Learned estimates of DFT results for real and hypothetical materials (not calculations):

With ML-r²SCAN, we obtain for tetragonal Sn2AlCuLa (I-4m2) a single-crystal elastic constant C12 of 58 GPa.

With ML-r2SCAN+rVV10, we obtain for rhombohedral Ho4Se2S (R-3m) a single-crystal elastic constant C12 of 46 GPa.